Estimated by a model fitted to DFT

P-4m2 CdZnTe2(100) [zincblende (110)] on Pnma LaYO3(001) by estimated r²SCAN+rVV10 => work of separation per unit area 1.14 J/m2
cubic PrH2(111) covered by cubic Al(111) by estimated r²SCAN+rVV10 => work of separation per unit area 1.36 J/m2
orthorhombic Cr3C2(001) covered by tetragonal YSi2(101) by estimated r²SCAN+rVV10 => work of separation per unit area 3.4 J/m2
cubic Cu(110) covered by hexagonal Ti3Al(10-10) by estimated r²SCAN+rVV10 => work of separation per unit area 3.45 J/m2